Surrogate-model predictions

We ran ML-predicted r²SCAN on I hopping between interstitial positions in polar orthorhombic hafnium(IV) oxide (singly negative) and found that its migration barrier is 1.15 eV.
We ran ML-estimated HSE06 on the N-Lu pair (N_i–Lu_Si) in zircon-type hafnium(IV) silicate and found that its association energy (isolated defects minus complex) for (Lu_Si-N_i)^•• from Lu_Si^× + N_i^•• is 1.84 eV.
We ran ML-estimated r²SCAN on vacancy-assisted diffusion of substitutional B on Y sites in bixbyite yttrium sesquioxide (triply negative) and found that its migration barrier is 2.06 eV.
When Ge on Ga's site next to Re on Ga's site in InGaZnO4 (P2/m) (an ordered alloy) is calculated with ML-estimated HSE06, the association energy (isolated defects minus complex) for (Ge_Ga-Re_Ga)^••••• from Ge_Ga^• + Re_Ga^•••• is -1.29 eV.
We ran ML-predicted HSE06 on the Sc-Al pair (Sc_Al–Al_O) in corundum (aluminum(III) oxide) (remark: shallow levels aren't counted) and found that its acceptor ionization energy (0/-1) is 4.9 eV.
We ran estimated HSE06 on As on Ga's site next to interstitial Fe in zinc-blende GaAs (F-43m) (remark: shallow levels aren't counted) and found that its donor ionization energy (+1/0) is 0.64 eV.
We ran surrogate HSE06 on the Ti-Co pair (Ti_Si–Co_C) in 4H-carborundum (P63mc) and found that its association energy (isolated defects minus complex) for neutral pair from neutral constituents is 0.87 eV.
When the vacancy-Ge pair (Vac_Zr–Ge_Hf) in monoclinic hafnium zirconate (HfZrO4) (Pc) (ordered alloy) is calculated with surrogate HSE06, the association energy (isolated defects minus complex) for (Ge_Hf-Vac_Zr)^× from Ge_Hf^× + Vac_Zr^× is 0.6 eV.
We ran estimated HSE06 on the Zr-Sc pair (Zr_Mg–Sc_Mg) in rock salt magnesium monoxide (remark: shallow levels aren't counted) and found that its transition level ε(+3/+2) measured from the VBM is 4.22 eV.
We ran ML-predicted HSE06 on Mg on Al's site next to Na on Al's site in zinc-blende AlAs (F-43m) and found that its association energy (isolated defects minus complex) for (Mg_Al-Na_Al)′′ from Mg_Al′ + Na_Al′ is -0.19 eV.
When Co hopping between interstitial positions in tetragonal tin(II) oxide (triply positive) is calculated with estimated r²SCAN, the migration barrier is 0.95 eV.
When vacancy-assisted diffusion of substitutional Cd on Ga sites in wurtzite gallium mononitride (net charge -4) is calculated with estimated HSE06, the migration barrier is 2.26 eV.
When the N-Ti pair (N_i–Ti_Si) in diamond cubic elemental silicon is calculated with estimated HSE06 (remark: shallow levels aren't counted), the transition level ε(+1/0) measured from the VBM is 0.54 eV.
We ran estimated HSE06 on the Sn-Fe pair (Sn_B–Fe_B) in c-boron nitride (remark: shallow levels aren't counted) and found that its transition level ε(+2/+1) measured from the VBM is 0.15 eV.
We ran ML-estimated HSE06 on the K-Sr pair (K_i–Sr_Si) in low quartz (silicon(IV) oxide) (remark: shallow levels aren't counted) and found that its acceptor ionization energy (0/-1) is 2.44 eV.
When Au hopping between interstitial positions in zinc blende cadmium(II) telluride (singly positive) is calculated with ML-r²SCAN, the migration barrier is 0.53 eV.
We ran estimated r²SCAN on W migration by the interstitial mechanism in Si2N2O (Cmc21) (orthorhombic, charge +1) and found that its migration barrier is 0.82 eV.
When the P-In pair (P_Ga–In_Ga) in monoclinic gallium sesquioxide is calculated with ML-HSE06, the association energy (isolated defects minus complex) for (In_Ga-P_Ga)^•• from In_Ga^× + P_Ga^•• is 0.08 eV.
We ran surrogate HSE06 on Ga on P's site next to interstitial Be in zinc-blende InP (F-43m) and found that its association energy (isolated defects minus complex) for (Ga_P-Be_i)^•• from Ga_P^× + Be_i^•• is 0.68 eV.
When the H-Ba pair (H_i–Ba_Zr) in monoclinic zirconium(IV) oxide is calculated with ML-estimated HSE06, the association energy (isolated defects minus complex) for (Ba_Zr-H_i)^•• from Ba_Zr^• + H_i^• is 0.25 eV.
When the O-Mg pair (O_As–Mg_B) in cubic boron monoarsenide (F-43m) is calculated with ML-predicted HSE06 (remark: shallow levels aren't counted), the acceptor ionization energy (0/-1) is 1.2 eV.
We ran surrogate r²SCAN on Mn hopping between interstitial positions in rhombohedral lithium metatantalate (doubly positive) and found that its migration barrier is 1.59 eV.
When the Sc-Cl pair (Sc_Mo–Cl_S) in molybdenite (moly disulfide) (P63/mmc) is calculated with ML-HSE06 (remark: shallow levels aren't counted), the acceptor ionization energy (0/-1) is 0.17 eV.
When B on Ge's site next to interstitial vanadium (V, which isn't a vacancy) in zinc-blende SiGe (F-43m) (an ordered alloy) is calculated with ML-HSE06, the association energy (isolated defects minus complex) for (B_Ge-vanadium_i)^× from B_Ge′ + vanadium_i^• is 0.52 eV.